Surrogate-model predictions

Formula	Functional	Remark	W_sep [J/m²]
I4/mmm SrO2(001) on P-3m1 Ge2As2Te5(0001)	ML-predicted r²SCAN+rVV10	-	0.32
PrHg(111)/SiGe(110)	ML-predicted r²SCAN+rVV10	this method failed a lab check: work of separation	2.26
R-3m PtTe(0001) on P-1 Bi4O7(010)	ML-predicted r²SCAN+rVV10	this method failed a lab check: work of separation	0.33
dinickel silicide (001)/tin selenide (100) (Pnma)	ML-predicted r²SCAN+rVV10	this method failed a lab check: work of separation	1.34
V6Si5(010)/RuGe(100)	ML-predicted r²SCAN+rVV10	this method failed a lab check: work of separation	3.47
Fm-3m ZrO2(111) on I4/mmm Bi2O2Te(101)	ML-predicted r²SCAN+rVV10	-	0.41
iron platinum (101)/sodium peroxide (10-10)	ML-predicted r²SCAN+rVV10	this method failed a lab check: work of separation	1.56
barium(110)–β-YF3-type yttrium fluoride (010) interface	ML-predicted r²SCAN+rVV10	this method failed a lab check: a work of adhesion's change between two substrates	0.51
Pm-3m LaZn(110) on Fm-3m ScSe(100)	ML-predicted r²SCAN+rVV10	-	1.16
ditantalum nitride (11-2-1)/lithium cyanamide (101)	ML-predicted r²SCAN+rVV10	this method failed a lab check: work of separation	0.84
cesium(110)/ThIr5(11-21)	ML-predicted r²SCAN+rVV10	-	1.21
aluminum(111)/ytterbium(111)	ML-predicted r²SCAN+rVV10	-	2
cobalt monosilicide (110)/rubidium bromide (110)	ML-predicted r²SCAN+rVV10	this method failed a lab check: work of separation	0.35
R-3m Bi2Se3(0001) on Fm-3m Rb2TeCl6(111)	ML-predicted r²SCAN+rVV10	-	0.22
I4/mcm Ba3SiO5(110) on Pnnm CaBr2(010)	ML-predicted r²SCAN+rVV10	-	0.82
Fm-3m PaAs(100) on P-3m1 Mg3Sb2(01-11)	ML-predicted r²SCAN+rVV10	this method failed a lab check: work of separation	0.68
P63/mmc Cd(10-10) on P-1 CaGe2O5(10-1)	ML-predicted r²SCAN+rVV10	this method failed a lab check: work of separation	0.94
P42/mnm V8N(110) on I-42d AgGaS2(101)	ML-predicted r²SCAN+rVV10	this method failed a lab check: work of separation	3.17
SrAgP(10-14)/lead selenide (100)	ML-predicted r²SCAN+rVV10	-	1.02
Nb2AlC(0001)/copper gallium sulfide (101)	ML-predicted r²SCAN+rVV10	this method failed a lab check: work of separation	2.99
Pm-3m YMg(100) on C2/m CoGe(110)	ML-predicted r²SCAN+rVV10	-	3.19
platinum(111)/protactinium nitride (111)	ML-predicted r²SCAN+rVV10	-	5.98
thallium(0001)/gold(111)	ML-predicted r²SCAN+rVV10	-	1.56
MgCu2(100)/YNi2(100)	ML-predicted r²SCAN+rVV10	-	3.65